Neural-network predictions for materials that may not exist (not first-principles results):

When BaMg5In2 (Immm) is calculated with ML-r2SCAN, the absorption of a small sphere in water (400 to 700 nm) is 13.1 μm²/μm³.
We ran ML-r2SCAN+U on Co$_{2}$Sr$_{2}$O$_{7}$ (Fd-3m) and found that its absorption of a small sphere in water (400 to 700 nm) is 25.4 μm²/μm³.
We ran ML-r2SCAN+rVV10 on HfTeSeS (P2$_{1}$/m) and found that its absorption of a small sphere in water (400 to 700 nm) is 11.0 μm²/μm³.
We ran ML-r2SCAN on SrMgPd$_{2}$Te$_{2}$ (P-3m1) and found that its absorption of a small sphere in water (400 to 700 nm) is 9.7 μm²/μm³.
We ran ML-r2SCAN+rVV10 on ScNb$_{6}$V$_{4}$Se$_{6}$ (I4/mmm) and found that its absorption of a small sphere in water (400 to 700 nm) is 13.6 μm²/μm³.
When Pt$_{9}$Zn$_{2}$Ge (P4/mmm) is calculated with ML-r2SCAN, the absorption of a small sphere in water (400 to 700 nm) is 10.1 μm²/μm³.
When ZrTa$_{2}$W$_{3}$ (P4/mmm) is calculated with ML-r2SCAN, the absorption of a small sphere in water (400 to 700 nm) is 14.1 μm²/μm³.
We ran ML-r2SCAN on RhCuAuZn (Pmmm) and found that its absorption of a small sphere in water (400 to 700 nm) is 17.4 μm²/μm³.
We ran ML-r2SCAN+rVV10 on Y$_{3}$PaBi$_{5}$ (P6$_{3}$/mcm) and found that its absorption of a small sphere in water (400 to 700 nm) is 12.3 μm²/μm³.
We ran ML-r2SCAN on HoCuP$_{2}$ (P4/nmm) and found that its absorption of a small sphere in water (400 to 700 nm) is 16.5 μm²/μm³.
We ran ML-r2SCAN on SrIrZnGa2 (P4/mmm) and found that its absorption of a small sphere in water (400 to 700 nm) is 9.4 μm²/μm³.
When Nb$_{3}$S (Pbcm) is calculated with ML-r2SCAN, the absorption of a small sphere in water (400 to 700 nm) is 10.3 μm²/μm³.
When Zr16VGe3 (Im-3m) is calculated with ML-r2SCAN, the absorption of a small sphere in water (400 to 700 nm) is 14.4 μm²/μm³.
We ran ML-r2SCAN+rVV10 on In5Pb2Te2 (P4/nmm) and found that its absorption of a small sphere in water (400 to 700 nm) is 10.5 μm²/μm³.
When AuZn$_{2}$Ga (Fm-3m) is calculated with ML-r2SCAN, the absorption of a small sphere in water (400 to 700 nm) is 7.15 μm²/μm³.
We ran ML-r2SCAN on Ca3Pt5Si (Imma) and found that its absorption of a small sphere in water (400 to 700 nm) is 20.2 μm²/μm³.
We ran ML-r2SCAN on VNi (P4/mmm) and found that its absorption of a small sphere in water (400 to 700 nm) is 9.8 μm²/μm³.
We ran ML-r2SCAN on TiGaO$_{2}$ (R-3m) and found that its absorption of a small sphere in water (400 to 700 nm) is 34.8 μm²/μm³.
When Y$_{4}$AuSe$_{3}$ (Cmmm) is calculated with ML-r2SCAN, the absorption of a small sphere in water (400 to 700 nm) is 26.5 μm²/μm³.
When Y2Ni12Si7 (P-6) is calculated with ML-r2SCAN, the absorption of a small sphere in water (400 to 700 nm) is 18.9 μm²/μm³.
We ran ML-r2SCAN on Sn$_{4}$Rh$_{7}$As$_{6}$ (Im-3m) and found that its absorption of a small sphere in water (400 to 700 nm) is 10.7 μm²/μm³.
We ran ML-r2SCAN on Ba8Sn2Bi (C2/m) and found that its absorption of a small sphere in water (400 to 700 nm) is 18.8 μm²/μm³.
We ran ML-r2SCAN on Ni$_{9}$CuAl$_{2}$ (P4/mmm) and found that its absorption of a small sphere in water (400 to 700 nm) is 17.3 μm²/μm³.
We ran ML-r2SCAN on Ca$_{3}$YPd$_{4}$ (P4/mmm) and found that its absorption of a small sphere in water (400 to 700 nm) is 38.3 μm²/μm³.
When Li4B3C5 (Pca21) is calculated with ML-r2SCAN, the absorption of a small sphere in water (400 to 700 nm) is 20.8 μm²/μm³.
We ran ML-r2SCAN+rVV10 on HfS$_{5}$ (Cmcm) and found that its absorption of a small sphere in water (400 to 700 nm) is 13.8 μm²/μm³.
When Sc$_{2}$Ga$_{4}$Au$_{3}$ (C2/m) is calculated with ML-r2SCAN, the absorption of a small sphere in water (400 to 700 nm) is 13.5 μm²/μm³.
We ran ML-r2SCAN+rVV10 on MnO18 (P-62m) and found that its absorption of a small sphere in water (400 to 700 nm) is 3.12 μm²/μm³.
We ran ML-r2SCAN on Zn$_{2}$RhAl (Fmmm) and found that its absorption of a small sphere in water (400 to 700 nm) is 13.8 μm²/μm³.
We ran ML-r2SCAN on Cr$_{3}$InN (Immm) and found that its absorption of a small sphere in water (400 to 700 nm) is 13.6 μm²/μm³.
When Pa$_{6}$Te$_{3}$Se (P-3m1) is calculated with ML-r2SCAN, the absorption of a small sphere in water (400 to 700 nm) is 17.3 μm²/μm³.
When Mg$_{2}$Pt$_{3}$In$_{2}$ (C2/m) is calculated with ML-r2SCAN, the absorption of a small sphere in water (400 to 700 nm) is 22.8 μm²/μm³.